Estimates from a network trained on simulations for known or invented materials (not calculations):

Y₃Mg₇Cu₄ (C2/m) was studied in ML-DFT-r2SCAN, where its ρλ along the worst axis equals 21.6 ×10⁻¹⁶ Ω m².
YNiPd₁₃Au₄ (P4/nmm) was studied in ML-DFT-r2SCAN, where its ρλ along the worst axis equals 18.8 ×10⁻¹⁶ Ω m².